Approximate values from a learned model for possibly hypothetical materials:

ML-r2SCAN+rVV10 run on (100) CaSe₃ surface (space group No. 113) finished: filled surface states above valence top = 0.219 eV
ML-DFT (r2SCAN) run on Al₂V₆Zr (space group No. 12) finished: longitudinal sound speed = 6.07 km/s
ML-DFT (r2SCAN) run on MoTaO₄ (space group No. 2) finished: hole Frohlich coupling = 2.94
ML-DFT (r2SCAN) run on Sc7Si3 (space group R-3) finished: magnetic moment = 0.021 μB per atom